Estimated by a model fitted to DFT

[ML-predicted HSE06] α-aluminum(III) oxide, defect pair of a hafnium-for-aluminum substitution and a silver-for-aluminum substitution: pairing energy (n-type limit, E_F = E_c, isolated defects minus complex) = -0.16 eV
[ML-estimated HSE06] MgO (magnesium monoxide), defect pair of a manganese interstitial and the oxygen vacancy: pairing energy (V(O)^•• + Mn(i)^•• ⇌ (V(O)–Mn(i))^••••, isolated defects minus complex) = -1.09 eV
[ML-predicted HSE06] ordered Hf0.5Zr0.5O2 (Pc, monoclinic), defect pair of a silicon-for-hafnium substitution and a lutetium-for-zirconium substitution, ordered alloy (remark: shallow levels aren't counted): (+/0) thermodynamic transition level above the valence band edge = 0.7 eV
[estimated HSE06] 4H-carborundum, vacancy-assisted diffusion of substitutional potassium on carbon sites, 2- charge state: migration barrier = 4.25 eV
[ML-HSE06] monoclinic HfO2 (P21/c), N on O's site next to interstitial Cr: pairing energy (N(O)′ + Cr(i)′′ ⇌ (N(O)–Cr(i))′′′, isolated defects minus complex) = -0.22 eV
[ML-HSE06] GaN (gallium mononitride), defect pair of a tellurium-for-nitrogen substitution and a molybdenum-for-gallium substitution: pairing energy (neutral defects, isolated defects minus complex) = 0.81 eV
[ML-predicted HSE06] monoclinic gallium sesquioxide, defect pair of a tantalum-for-gallium substitution and a beryllium-for-gallium substitution (remark: shallow levels aren't counted): (2+/+) thermodynamic transition level above the valence band edge = 0.35 eV
[surrogate HSE06] rutile titanium(IV) oxide, defect pair of a sodium interstitial and an arsenic-for-oxygen substitution: pairing energy (As(O)′ + Na(i)^• ⇌ (As(O)–Na(i))^×, isolated defects minus complex) = 0.11 eV